## monoclinic Ag$_{4}$RhF$_{7}$ (space group C2/m)
ML-PBE0 results
static relative permittivity: 8.3

## monoclinic Rb$_{2}$H$_{2}$PdO$_{4}$ (space group Cm)
ML-r2SCAN results
static relative permittivity: 6.9

## Na3Ca2In3Ga2S11 (space group P21)
ML-r2SCAN results
static relative permittivity: 10.3

## Li4Sb3NbO12 (space group R3)
ML-r2SCAN results
static relative permittivity: 18.3

## tetragonal CsMnSb (space group P4/nmm)
ML-r2SCAN and r2SCAN+rVV10 results
static relative permittivity: 10.5

## monoclinic Li$_{2}$TaNbO$_{4}$ (space group Pm)
ML-r2SCAN results
static relative permittivity: 16.1

## Al6O8(O2) (space group C2/m)
ML-r2SCAN results
static relative permittivity: 7.7

## BaSn3S4 (space group Cm)
ML-r2SCAN and r2SCAN+rVV10 results
static relative permittivity: 24.8

## tetragonal BaDy$_{2}$GeS$_{5}$ (space group I4/mcm)
ML-r2SCAN and PBEsol+U results
static relative permittivity: 23.6

## PtSnO4 (space group Pnma)
ML-r2SCAN, with HSE06's ε∞ results
static relative permittivity: 9.5

## trigonal ThZrSnF$_{12}$ (space group P$\bar{3}$m1)
ML-r2SCAN results
static relative permittivity: 8.3

## trigonal CoInAlF$_{6}$ (space group P312)
ML-r2SCAN results
static relative permittivity: 12.0

## monoclinic CsGa$_{4}$O(OH)$_{3}$F$_{8}$ (space group Cm)
ML-r2SCAN results
static relative permittivity: 8.1

## monoclinic Na$_{2}$Cu$_{2}$TeO$_{6}$ (space group C2/m)
ML-r2SCAN and HSE06 results
static relative permittivity: 8.1

## cubic Sn$_{19}$Sb$_{4}$I$_{4}$ (space group P$\bar{4}$3n)
ML-r2SCAN0 results
static relative permittivity: 20.2

## triclinic BaMoF$_{6}$ (space group P$\bar{1}$)
ML-r2SCAN+U and HSE06 results
static relative permittivity: 9.0

## SrPaNbO6 (space group Pmn21)
ML-r2SCANh results
static relative permittivity: 28.4

## rhombohedral SrZnSe$_{2}$ (space group R3m)
ML-r2SCANh results
static relative permittivity: 11.3

## tetragonal Cu$_{2}$InAlS$_{4}$ (space group I$\bar{4}$)
ML-r2SCAN results
static relative permittivity: 9.3

## monoclinic AlVO$_{4}$ (space group C2/m)
ML-r2SCAN results
static relative permittivity: 19.6

## orthorhombic B$_{6}$As (space group Cmcm)
ML-r2SCAN and r2SCAN+rVV10 results
static relative permittivity: 8.0

## monoclinic BeGa$_{3}$Ag$_{3}$Hg$_{2}$S$_{9}$ (space group Cc)
ML-r2SCAN results
static relative permittivity: 12.0

## BiWAuS2O8 (space group P42/mnm)
ML-PBEsol+U results
static relative permittivity: 18.2

## B3AlP4 (space group Pmn21)
ML-HSEsol results
static relative permittivity: 9.3

## GeCl2 (space group Cm)
ML-r2SCAN and r2SCAN+rVV10 results
static relative permittivity: 12.7

## monoclinic Eu$_{2}$ReSi$_{2}$Se$_{2}$O$_{13}$ (space group P2$_{1}$)
ML-r2SCAN+U and HSE06 results
static relative permittivity: 9.4

## triclinic VSb$_{2}$AsO$_{9}$ (space group P$\bar{1}$)
ML-r2SCAN and HSE06 results
static relative permittivity: 10.9

## monoclinic SrNdGaO$_{4}$ (space group P2$_{1}$/c)
ML-r2SCAN results
static relative permittivity: 16.1

## monoclinic Os$_{5}$As$_{4}$S$_{6}$ (space group P2$_{1}$/c)
ML-r2SCANh results
static relative permittivity: 19.1

## Gd3YO6 (space group Ia-3)
ML-r2SCAN, with HSE06's ε∞ results
static relative permittivity: 13.7

## tetragonal Mn$_{3}$V$_{3}$CrP$_{3}$O$_{24}$ (space group P4/mmm)
ML-HSE06 results
static relative permittivity: 15.0

## Nb6Al2InO18 (space group Cmmm)
ML-r2SCANh results
static relative permittivity: 46.0